Machine-learning estimates, not calculations

| Formula | Space group | System | Theory | Result |
|---|---|---|---|---|
| wurtzite GaN | - | complex of a hafnium atom occupying a gallium site and an extra, interstitial nitrogen atom | ML-estimated HSE06 | binding energy (Fermi level at the conduction band's bottom) 1.47 eV |
| HfO2 | Pca21 | P migration by the vacancy mechanism, polar orthorhombic, on O's site, paired with a vacancy of O, charge -1 | ML-r2SCAN | migration barrier 2.82 eV |
| Cu2O | - | diffusing Zr interstitials carrying total charge +2, cuprite | estimated r2SCAN | hopping barrier for long-range diffusion 0.98 eV |
| Ag | Fm-3m | vacancy-mediated N_Ag (V_Ag partner), fcc | ML-predicted r2SCAN | activation energy for migration 0.68 eV |
| alpha-quartz GeO2 | P3121 | N_O-Cu_i pair | estimated HSE06 | fixed-charge binding energy for N_O(+1) + Cu_i(+1) → N_O–Cu_i(+2) 0.15 eV |
| anatase TiO2 | I41/amd | Mg_Ti substitution next to a Zr_Ti substitution | surrogate HSE06 | neutral-state association energy 0.06 eV |
| bixbyite In2O3 | - | Na_In-O_i complex | ML-estimated HSE06 | binding energy in the neutral charge state 2.57 eV |
| β-Ga2O3 | - | first-neighbour pair formed by the Fe interstitial and an interstitial Cr atom | surrogate HSE06 | E_B (neutral) 0.45 eV |